ML-DFT (r2SCAN) gives the (0001) surface of CaPu2Sn13Pt6 (P-3m1) an E_vac − EF of 3.75 eV.
ML-DFT (r2SCAN) predicts that the ordered Ta₀.₅Nb₀.₅Se₃ (010) surface (Pm) has an E_vac − EF of 5.18 eV.
ML-DFT (r2SCAN) gives the Ni4 Pt3 V2 (11-1) surface (C2/m) an E_vac − EF of 4.62 eV.
ML-DFT (r2SCAN) gives the Ge1 Mn5 (11-2) surface (C2/m) an E_vac − EF of 4.34 eV.
ML-r2SCAN+rVV10 predicts that the Bi1 Cr2 Gd1 S8 (100) surface (I-4m2) has an E_vac − EF of 5.55 eV.
ML-DFT (r2SCAN) predicts that the Co3 Ge4 Zr2 (001) surface (Cmce) has an E_vac − EF of 4.24 eV.
ML-r2SCAN+rVV10 predicts that the yttrium dialuminide (100) surface (Im-3) has an E_vac − EF of 3.56 eV.
ML-DFT (r2SCAN) gives the Fe1 Ru1 V11 Zn3 (113) surface (P4/mmm) an E_vac − EF of 4.26 eV.